A fitted model's guesses for materials that may not exist (not calculations).

With an ML model of a dielectric-dependent hybrid with spin–orbit coupling, we obtain for the β-Al1.25In0.25Ga0.5O3–β-Al0.25Ga1.75O3 heterointerface (substrate: β-Al0.25Ga1.75O3(−201)) (remark: this method failed a lab check) an electron barrier from the first layer into the second of -0.6 eV.
With an ML model of a dielectric-dependent hybrid with spin–orbit coupling, we obtain for the β-Al0.25Ga1.75O3–β-Ga2O3 heterointerface (substrate: β-In0.25Ga1.75O3(001)) (remark: this method failed a lab check) an electron barrier from the first layer into the second of -0.2 eV.
Calculations on the β-Al0.75In0.25GaO3–β-Al0.25In0.5Ga1.25O3 heterointerface (substrate: β-Al0.75Ga1.25O3(001)) with an ML model of a dielectric-dependent hybrid with spin–orbit coupling (remark: this method failed a lab check) yield an electron barrier from the first layer into the second of -0.7 eV.
With an ML model of a dielectric-dependent hybrid with spin–orbit coupling, we obtain for the NaSbO3–K0.5Ag0.5Ta0.25Nb0.75O3 heterointerface (substrate: NdGaO3(001)) (remark: this method failed a lab check) an electron barrier from the first layer into the second of 0.4 eV.
With an ML model of a dielectric-dependent hybrid with spin–orbit coupling, we obtain for the β-Al1.25In0.25Ga0.5O3–β-Al0.5In0.25Ga1.25O3 heterointerface (substrate: β-In0.25Ga1.75O3(001)) (remark: this method failed a lab check) an electron barrier from the first layer into the second of -0.4 eV.
Calculations on the β-Al0.75Ga1.25O3–β-AlIn0.5Ga0.5O3 heterointerface (substrate: β-Al0.5Ga1.5O3(001)) with an ML model of a dielectric-dependent hybrid with spin–orbit coupling (remark: this method failed a lab check) yield an electron barrier from the first layer into the second of -0.6 eV.
Calculations on the K0.5Ag0.5Ta0.75Nb0.25O3–PbHfO3 heterointerface (substrate: YSc0.25In0.75O3(001)) with an ML model of a dielectric-dependent hybrid with spin–orbit coupling (remark: this method failed a lab check) yield an electron barrier from the first layer into the second of 0.6 eV.
With an ML model of a dielectric-dependent hybrid with spin–orbit coupling, we obtain for the Sr0.5Pb0.5HfO3–KNbO3 heterointerface (substrate: Ba0.5Sr0.5HfO3(001)) (remark: this method failed a lab check) an electron barrier from the first layer into the second of -2.1 eV.
With an ML model of a dielectric-dependent hybrid with spin–orbit coupling, we obtain for the β-Al1.5In0.5O3–β-AlGaO3 heterointerface (substrate: β-Al0.5In0.25Ga1.25O3(−201)) (remark: this method failed a lab check) an electron barrier from the first layer into the second of -0.2 eV.
With an ML model of a dielectric-dependent hybrid with spin–orbit coupling, we obtain for β-Al2O3/β-Al0.5Ga1.5O3 on β-Al1.25Ga0.75O3(001) (remark: this method failed a lab check) an electron barrier from the first layer into the second of -1.5 eV.
With an ML model of a dielectric-dependent hybrid with spin–orbit coupling, we obtain for the SrHfO3–BaZr0.5Sn0.5O3 heterointerface (substrate: BaSnO3(001)) (remark: this method failed a lab check) an electron barrier from the first layer into the second of 0.2 eV.
Calculations on the La0.5Y0.5ScO3–KTaO3 heterointerface (substrate: SrTiO3(001)) with an ML model of a dielectric-dependent hybrid with spin–orbit coupling (remark: this method failed a lab check) yield an electron barrier from the first layer into the second of -2.8 eV.